Output of a DFT surrogate for possibly hypothetical materials (not first-principles results)

ML-r2SCAN meta-GGA gives HfSn on top of In2AsP (110) an interface energy of 0.11 J/m².
ML-r2SCAN meta-GGA predicts that YIn on top of Si (001), with N segregation has an interface energy of -0.29 J/m².
ML-r2SCAN meta-GGA gives VPd2 on top of 3C-SiC (001) an interface energy of 1.22 J/m².
ML-r2SCAN meta-GGA predicts that AgZn on top of Si (110) has an interface energy of 0.95 J/m².
ML-r2SCAN meta-GGA gives Mo3Si on GaP(001) an interface energy of 1.27 J/m².
ML-r2SCAN meta-GGA predicts that WRh3 on ZnTe(110) has an interface energy of 1.13 J/m².
ML-r2SCAN meta-GGA gives YSe on top of AlGaAs2 (001) an interface energy of -0.08 J/m².
ML-r2SCAN meta-GGA gives LaGe on Ge(110) an interface energy of 0.36 J/m².
ML-r2SCAN meta-GGA predicts that Ru2B3 on top of ZnTe (001) has an interface energy of 1.38 J/m².
ML-r2SCAN meta-GGA predicts that YIr2 on top of CdS (10-10) has an interface energy of -0.17 J/m².
ML-r2SCAN meta-GGA gives TaSi2 on top of β-Ga2O3 (100) an interface energy of 1.13 J/m².
ML-r2SCAN meta-GGA predicts that ZrVSi on top of diamond (110) has an interface energy of 3.49 J/m².